Estimated by a model fitted to DFT

ML-predicted DFT-HSE06 run on 4H-SiC (P63mc), O on C's site next to Sc on C's site finished: binding energy (positive if they attract) (O_C(+2) + Sc_C(0) → O_C–Sc_C(+2)) = 1.09 eV